Estimated by a model fitted to DFT

Pm-3m MgPd(111) on Pm-3m VRh3(111) by surrogate r²SCAN+rVV10 -> work of interfacial separation 3.3 J/m²
LuMg(100)/YB<sub>4</sub>(001) stack by surrogate r²SCAN+rVV10 -> work of interfacial separation 6.1 J/m²
MnF<sub>2</sub>(100)/NaI(100) stack by surrogate r²SCAN+rVV10 -> work of interfacial separation 0.3 J/m²
Tb(0001)/Al(111) stack by surrogate r²SCAN+rVV10 -> work of interfacial separation 2.6 J/m²